Neural-network predictions for possibly hypothetical materials:

When Ba4P2O (I4mm) is calculated with ML-r²SCAN+rVV10 and r²SCAN, the longitudinal piezoelectric g constant maximised over direction is 61 mV m/N. When CdBeSe2 (Cm) is calculated with ML-r²SCAN, the longitudinal piezoelectric g constant maximised over direction is 20 mV m/N. We ran ML-r²SCAN+rVV10 and r²SCAN on ScAgTeS (P2_1) and found that its longitudinal piezoelectric g constant maximised over direction is 56 mV m/N. We ran ML-r²SCAN on AgGaSeTe (Cc) and found that its longitudinal piezoelectric g constant maximised over direction is 36 mV m/N. When LaCrWO6 (Pna21) is calculated with ML-r²SCAN+U and HSE06, the longitudinal piezoelectric g constant maximised over direction is 13 mV m/N. We ran ML-r²SCAN+rVV10 and r²SCAN on K3Ca3SnAs5 (P1) and found that its longitudinal piezoelectric g constant maximised over direction is 72 mV m/N. We ran ML-r²SCAN on CaGeB2Se6 (P1) and found that its longitudinal piezoelectric g constant maximised over direction is 159 mV m/N. When LiGeF5 (P1) is calculated with ML-r²SCAN, the longitudinal piezoelectric g constant maximised over direction is 122 mV m/N. We ran ML-r²SCAN+U and HSE06 on Hf9AsO20 (P1) and found that its longitudinal piezoelectric g constant maximised over direction is 39 mV m/N. When Nd3MgAlSe7 (P6_3) is calculated with ML-r²SCAN and HSE06, the longitudinal piezoelectric g constant maximised over direction is 168 mV m/N. When LaO2 (Pna2_1) is calculated with ML-r²SCAN, the longitudinal piezoelectric g constant maximised over direction is 22 mV m/N. We ran ML-r²SCAN+U and HSE06 on Sc4TaSn7O20 (P3m1) and found that its longitudinal piezoelectric g constant maximised over direction is 31 mV m/N. We ran ML-r²SCAN on Li3Al4AgC4O16 (I-4) and found that its longitudinal piezoelectric g constant maximised over direction is 38 mV m/N. We ran ML-r²SCAN+rVV10 and r²SCAN on PtSeS (P3m1) and found that its longitudinal piezoelectric g constant maximised over direction is 122 mV m/N. When DyNaTe2 (P-42_1m) is calculated with ML-r²SCAN+rVV10 and r²SCAN, the longitudinal piezoelectric g constant maximised over direction is 25 mV m/N. When SrMnVO4 (I4mm) is calculated with ML-r²SCAN+U and HSE06, the longitudinal piezoelectric g constant maximised over direction is 44 mV m/N. We ran ML-r²SCAN+rVV10 and r²SCAN on La3AgGeS7 (P63) and found that its longitudinal piezoelectric g constant maximised over direction is 66 mV m/N. We ran ML-r²SCAN on Li2CdSiTe4 (I-42m) and found that its longitudinal piezoelectric g constant maximised over direction is 34 mV m/N. We ran ML-r²SCAN on SrB5O7F3 (Cmc21) and found that its longitudinal piezoelectric g constant maximised over direction is 124 mV m/N. We ran ML-r²SCAN+rVV10 and r²SCAN on RbKSr2Bi2 (P4mm) and found that its longitudinal piezoelectric g constant maximised over direction is 40 mV m/N. When Cd13Cu2GeTe9Se3S4 (Pc) is calculated with ML-r²SCAN+rVV10 and r²SCAN, the longitudinal piezoelectric g constant maximised over direction is 46 mV m/N. When MgFeOS (P63mc) is calculated with ML-r²SCAN and HSE06, the longitudinal piezoelectric g constant maximised over direction is 88 mV m/N. When PbGd4O7 (Pmn21) is calculated with ML-r²SCAN, the longitudinal piezoelectric g constant maximised over direction is 63 mV m/N. We ran ML-r²SCAN+rVV10 and r²SCAN on YRbTeS (P2_1) and found that its longitudinal piezoelectric g constant maximised over direction is 39 mV m/N. We ran ML-r²SCAN on Ca3Cd3Pb4O14 (Pca2_1) and found that its longitudinal piezoelectric g constant maximised over direction is 24 mV m/N. When MgZn3O4 (Pmn2_1) is calculated with ML-r²SCAN, the longitudinal piezoelectric g constant maximised over direction is 134 mV m/N. We ran ML-r²SCAN on FeB2N3 (Cmc2_1) and found that its longitudinal piezoelectric g constant maximised over direction is 17 mV m/N. We ran ML-r²SCAN+rVV10 and r²SCAN on tin difluoride (P2_12_12_1) and found that its longitudinal piezoelectric g constant maximised over direction is 63 mV m/N. When CaYGa3S7 (P2_1) is calculated with ML-r²SCAN, the longitudinal piezoelectric g constant maximised over direction is 86 mV m/N. We ran ML-r²SCAN+rVV10 and r²SCAN on Cd3Te2S (P3m1) and found that its longitudinal piezoelectric g constant maximised over direction is 54 mV m/N. When caesium nitrate (R3m) is calculated with ML-r²SCAN, the longitudinal piezoelectric g constant maximised over direction is 267 mV m/N. We ran ML-r²SCAN on Li6SnWSe8 (F-43m) and found that its longitudinal piezoelectric g constant maximised over direction is 79 mV m/N.